## RePa$_{2}$LuSr$_{3}$O$_{12}$ (P2$_{1}$/c, monoclinic)
ML-r²SCAN results
E(VB) − E(VB−1): 0.002 eV